Predictions of a model fitted to DFT for known or invented materials (not first-principles results).

| formula | space group | method | energy difference between the first and second conduction bands [eV] |
|---|---|---|---|
| Li3LaTe3 | R-3 | ML-r2SCAN+rVV10 | 0.09 |